Rough figures, taken from calculations and perturbed at random

[approximate r2SCAN] TiO2, Cu atom at an interstitial site carrying total charge +1, rutile: migration barrier (along [0 0 1]) = 0.23 eV
[approximate r2SCAN] C (Fd-3m), +1 state of mobile interstitial Li, diamond-cubic: migration barrier (in all three dimensions) = 2.34 eV
[approximate HSE06] SiC, B on Si moving with a neighbouring V_Si [-2], 4H, unpaired electrons: 3: kinetic barrier to long-range diffusion (within the (0 0 1) plane) = 2.9 eV
[approximate HSE06] litharge-type SnO, mobile interstitial C carrying total charge -2 (remark: In r2SCAN a form with the displaced host atom further from the guest, or the host further rearranged, lies up to 0.8 eV below the lowest compact form): kinetic barrier to long-range diffusion (within the (0 0 1) plane) = 1.9 eV
[approximate r2SCAN] polar orthorhombic HfO2, interstitially diffusing W [+6]: migration barrier (along [0 0 1]) = 2.79 eV
[approximate HSE06] germanium, interstitially diffusing N, q = -1 (remark: At the lowest form or the saddle a carrier is only weakly bound, and spreads over much of the supercell): kinetic barrier to long-range diffusion (in all three dimensions) = 0.81 eV
[approximate r2SCAN] C54 TiSi2, vacancy-mediated Ta_Ti (V_Ti partner): long-range migration barrier (in all three dimensions) = 5.08 eV
[approximate HSE06] Y3Al5O12 (Ia-3d), Na migration by the interstitial mechanism, garnet, charge +1: migration energy (along [1 -1 1]) = 0.27 eV
[approximate r2SCAN] ZrSiO4, S(i) carrying total charge -2, zircon-type (remark: In r2SCAN a form with the displaced host atom further from the guest, or the host further rearranged, lies up to 0.7 eV below the lowest compact form): rate-limiting migration barrier (along [0 0 1]) = 0.49 eV
[approximate HSE06] α-Al2O3, Zr interstitial in charge state +2: migration barrier (along [0 0 1]) = 2.72 eV
[approximate r2SCAN] ZnS, Sc_Zn–V_Zn pair carrying total charge -1, zinc-blende: migration enthalpy (in all three dimensions) = 1.22 eV
[approximate HSE06] Ga2O3 (C2/m), interstitial Br atom carrying total charge +1, β-phase: hopping barrier for long-range diffusion (along [0 1 0]) = 0.38 eV
[approximate r2SCAN] CoSi2, Sn on the Co site paired with a Co vacancy, fluorite-type (remark: In r2SCAN the search met a form with two or more host atoms on other elements' sites, 1.5 eV under the path's top): rate-limiting migration barrier (in all three dimensions) = 2.54 eV
[approximate r2SCAN] ZrO2 (P21/c), interstitial nitrogen diffusion, monoclinic, charge -3 (remark: The r2SCAN search in 96 sites also met a path whose top is at only about 1.2 eV): migration barrier (within the (1 0 0) plane) = 2.24 eV
[approximate r2SCAN] Au, Ni on Au moving with a neighbouring V_Au, fcc (remark: 2 of the search's elastic bands or relaxations gave no result, which could hide a lower path): migration barrier (in all three dimensions) = 0.48 eV
[approximate HSE06] ZnTe, interstitial Ta atom [+2], zinc-blende, unpaired electrons: 3 (remark: The search reached its limit of time before it had tried every likely hop, so a lower path is likelier than usual; If the spin changes on the way, to 1 unpaired electrons, the barrier in r2SCAN could be as low as 1.74 eV): hopping barrier for long-range diffusion (in all three dimensions) = 2.26 eV
[approximate r2SCAN] In2O3 (Ia-3), As migration by the interstitial mechanism, bixbyite, charge +3: kinetic barrier to long-range diffusion (in all three dimensions) = 2.03 eV
[approximate r2SCAN] CaF2 (Fm-3m), B interstitial in the -1 charge state, fluorite-type, unpaired electrons: 2: rate-limiting migration barrier (in all three dimensions) = 1.02 eV
[approximate r2SCAN] LaAlO3, interstitially diffusing N in charge state -1, rhombohedral: kinetic barrier to long-range diffusion (in all three dimensions) = 1.08 eV
[approximate r2SCAN] SiGe (F-43m), Al interstitial, q = +1, ordered zinc-blende (remark: At the highest saddle the closed shell isn't the lowest electronic state; If the spin changes on the way, to 2 unpaired electrons, the barrier in r2SCAN could be as low as 1.22 eV): migration enthalpy (in all three dimensions) = 1.87 eV
[approximate r2SCAN] rutile SnO2, Si_Sn–V_Sn complex carrying total charge -4: rate-limiting migration barrier (along [0 0 1]) = 2.28 eV
[approximate HSE06] GaP (F-43m), interstitial Sb carrying total charge +1, zinc-blende: energy barrier for diffusion (excluding formation) (in all three dimensions) = 0.89 eV
[approximate r2SCAN] rock-salt TiN, Ag on Ti moving with a neighbouring V_Ti: hopping barrier for long-range diffusion (in all three dimensions) = 2.98 eV
[approximate HSE06] GaN (P63mc), migration of interstitial lanthanum, wurtzite, charge +3 (remark: In r2SCAN a form with the displaced host atom further from the guest, or the host further rearranged, lies up to 0.8 eV below the lowest compact form): energy barrier for diffusion (excluding formation) (within the (0 0 1) plane) = 1.01 eV
[approximate r2SCAN] Sc2O3 (Ia-3), 0 state of C on O moving with a neighbouring V_O, bixbyite: migration energy (in all three dimensions) = 2.83 eV
[approximate HSE06] GaAs (F-43m), interstitial Hf diffusion, zinc-blende, charge +2, unpaired electrons: 2 (remark: The search reached its limit of time before it had tried every likely hop, so a lower path is likelier than usual; If the spin changes on the way, to 0 unpaired electrons, the barrier in r2SCAN could be as low as 0.98 eV; If the spin changes on the way, to 0 unpaired electrons, the barrier in HSE06 could be as low as 1.01 eV): migration energy (in all three dimensions) = 1.61 eV
[approximate r2SCAN] WSe2, vacancy-mediated S_Se (V_Se partner) [0], bulk 2H: energy barrier for diffusion (excluding formation) (within the (0 0 1) plane) = 3.23 eV
[approximate r2SCAN] TiC (Fm-3m), diffusing B interstitials, rock-salt: migration enthalpy (in all three dimensions) = 1.39 eV
[approximate r2SCAN] Y2O3, diffusing K interstitials carrying total charge +1, bixbyite: migration barrier (in all three dimensions) = 1.21 eV
[approximate HSE06] ZnO (P63mc), interstitially diffusing P [+3], wurtzite (remark: In r2SCAN a form with the displaced host atom further from the guest, or the host further rearranged, lies up to 0.3 eV below the lowest compact form; At the lowest form or the saddle a carrier is only weakly bound, and spreads over much of the supercell): diffusion barrier (within the (0 0 1) plane) = 1.51 eV
[approximate r2SCAN] rhombohedral LiTaO3, F interstitial in charge state -1: kinetic barrier to long-range diffusion (in all three dimensions) = 0.45 eV
[approximate r2SCAN] BN (F-43m), Zn on the B site paired with a B vacancy, q = -4, zinc-blende (remark: The guest and the vacancy have formal charges of one sign, so they may repel, and be kept together only by the definition): kinetic barrier to long-range diffusion (in all three dimensions) = 3.21 eV